# Values estimated by a neural network for known or invented materials (not first-principles results)

hexagonal La<sub>3</sub>MnAlTe<sub>7</sub> (lanthanum manganese aluminum telluride) (P6<sub>3</sub>), at 300 K / ML-DFT-r2SCAN / median free path (heat carriers): 33.1 nm
tetragonal CuK<sub>2</sub>Cs<sub>4</sub>Si<sub>2</sub>O<sub>8</sub> (P4<sub>2</sub>/mnm), at 300 K / ML-DFT-r2SCAN / median free path (heat carriers): 10.5 nm
triclinic Sr<sub>2</sub>B<sub>2</sub>O<sub>5</sub> (distrontium diborate) (P-1), at 300 K / ML-DFT-r2SCAN / median free path (heat carriers): 25.5 nm
orthorhombic LaF<sub>3</sub> (lanthanum trifluoride) (Cmcm), at 300 K / ML-DFT-r2SCAN / median free path (heat carriers): 8.6 nm